## Ca2ScZnInO6 (P-1, no. 2)
ML-GW (G₀W₀@r2SCAN) results
predicted direct band gap with SOC: 5.1 eV

## TiIrTlH6 (P312)
ML-HSE06 results
predicted direct band gap with SOC: 1.9 eV

## K3Rb2TlBr6 (C2/m)
ML-r2SCAN+rVV10 results
predicted direct band gap with SOC: 4.0 eV

## Mg6In10Te21 (C2/m, no. 12)
ML-HSE06 results
predicted direct band gap with SOC: 0.9 eV

## Ag2GeI2Cl4 (I4/mmm, no. 139)
ML-HSE06 results
predicted direct band gap with SOC: 1.6 eV

## KSr2P3O10 (P2, no. 3)
ML-r2SCAN results
predicted direct band gap with SOC: 5.8 eV

## C4H14F2Te2O10As2U2 (P-1, no. 2)
ML-r2SCAN+rVV10 results
predicted direct band gap with SOC: 2.1 eV

## UNb6I18 (R-3, no. 148)
ML-r2SCAN+U results
predicted direct band gap with SOC: 0.6 eV